Surrogate-model predictions

With ML-estimated r2SCAN+rVV10, we obtain for tetragonal Hf2Si(001) grown on cubic YZn(100) a W_sep of 3.2 J m⁻².

Calculations on tetragonal Pt3Ge(101) grown on rhombohedral Ni3S2(01-12) with ML-estimated r2SCAN+rVV10 yield a W_sep of 2.8 J m⁻².